Neural-network predictions for real and hypothetical materials (not calculations)

compound & space group & case & method & remark & result \\
\hline
glassy Ge8Se65S27 (at.%) & - & - & ML-r²SCAN+D3 & a learned potential made the glass & formation energy 0.0 eV/atom \\
amorphous SiO2/HfO2 with an oxide layer of 75% Lu and 25% Th & - & - & ML-r2SCAN & a learned potential made the glass; this method failed a lab check; the HfO2 is largely crystalline & threshold shift -0.26 V \\
Ba2AsS4 & Pbam & (111) surface & ML-r2SCAN & - & surface energy 0.3 J/m² \\
two-layer CrBr3 & - & - & ML-r²SCAN+rVV10 & this method failed a lab check & work of separation 0.20 J/m² \\
NaCuB3O7 & No. 67 & - & ML-r²SCAN+U & - & shear modulus 96 GPa \\
Cs35Au36 & No. 25 & - & ML-r2SCAN & - & mean linear thermal expansion at 300 K 25 ppm/K \\
Ca2PtHg6 & P-3m1 & - & ML-r2SCAN & - & shear modulus 10 GPa \\
Hf(0001)/WB(110) & - & - & ML-r²SCAN+rVV10 & this method failed a lab check & work of separation 4.6 J/m² \\
Ca4SbNTe(131) slab & No. 63 & - & ML-r²SCAN+rVV10 & - & ionization energy 3.2 eV \\
amorphous Tm0.9Mg0.1O1.45 on GaN & - & - & ML-r²SCAN with hybrid band edges & a learned potential made the glass; this method failed a lab check; 4f levels left out & electron barrier 1.4 eV \\
In2V2O7 & No. 109 & - & ML-HSE06 & - & estimated band gap 2.3 eV \\
Al2Te2Se & Cmc21 & at 300 K & ML-r2SCAN & - & isotopically pure lattice thermal conductivity 5 W/(m K) \\
Rb2CoOBr5 & No. 107 & - & ML-r²SCAN+rVV10 & - & formation energy -1.2 eV per atom \\
Ti6Ta2NbC2P7 & No. 186 & - & ML-r²SCAN, quasi-harmonic to first order & - & mean linear thermal expansion at 300 K by r2SCAN 7 10⁻⁶/K \\
FeAsS & No. 14 & As vacancy defect & ML-r²SCAN with HSE06 band edges & further charges may be stable & transition level above valence band (0/-1) 0.9 eV \\
RaAgAuGeS4 & P21 & - & ML-r²SCAN+rVV10 & - & bulk modulus 37 GPa \\
AlNbO3 & Pmn21 & - & ML-r2SCAN & - & electronic permittivity 5.7 \\
Cu3AgAsSe9 & No. 31 & - & ML-HSE06 & - & estimated band gap 0.0 eV \\
P41212 MgAs4(100)/P-4m2 Si3Ge(112) [diamond structure (110)] heterointerface & - & - & ML-r²SCAN+rVV10 with HSE06 band edges & - & valence offset (film less substrate) -0.3 eV \\
Ni6La3Ga2(1-10) slab & No. 2 & - & ML-RPBE & - & adsorption energy of HCOO by RPBE -2.8 eV \\
1L GaSe on a Pt3Sn(111) electrode & - & - & ML-r²SCAN+rVV10 with HSE06 band edges & this method failed a lab check & electron barrier 1.1 eV \\
Er2ZnS4 & No. 62 & Zr incorporated on the Er sublattice & an ML model of the study of a defect (r²SCAN, against HSE06's band edges) & further charges may be stable & defect's formation energy in mid-gap, under the growth that favours it -0.1 eV \\
ZrRuSi on a Si(100) substrate & - & - & ML-r2SCAN & - & interface energy 1.1 J/m² \\
Pnma Sb2S3(100) on P-3m1 CaI2(0001) & - & - & ML-r²SCAN+rVV10 & this method failed a lab check & work of separation 0.2 J/m² \\
1L InSe on a HfTe2 electrode & - & - & ML-r²SCAN+rVV10 with HSE06 band edges & this method failed a lab check & electron barrier 0.8 eV \\
AlTe & No. 225 & - & ML-PBEsol with spin–orbit coupling & - & phonon-limited resistivity at 300 K 19 μΩ cm \\
C13H17NO3S3 & No. 2 & - & ML-r²SCAN+rVV10 & - & electron effective mass 6 electron masses \\
amorphous Al2O3 covered by largely disordered Al3Pt & - & - & ML-r2SCAN & a learned potential made the glass; this method failed a lab check & effective work function 3.6 eV \\
Al2Si2O7 & No. 15 & carriers: electrons & ML-HSE06 with spin-orbit coupling where it matters, over all directions & - & electron effective mass 0.4 electron masses \\
Hf3Ti4GeO16 & No. 145 & - & ML-PBE0 & without LO-TO splitting & highest zone-center phonon 831 cm⁻¹ \\
Al3Pb4 & No. 166 & - & ML-r²SCAN, from the Fermi surface & - & mean plasma frequency 7.6 eV \\
Al0.875Ga0.125As0.0625Sb0.9375/InP0.625As0.375 heterojunction, coherently strained to (001)-oriented GaSb & - & - & ML-HSE06 with spin–orbit coupling & this method failed a lab check & hole barrier from the first layer into the second 0.3 eV \\